GaRuTaO6 (P4_2nm), (100)-oriented surface by ML-r2SCAN => predicted gap at face 0.51 eV
Cs2Al2O(PO4)2 (P-1), (001)-oriented surface by ML-r2SCAN => predicted gap at face 5.52 eV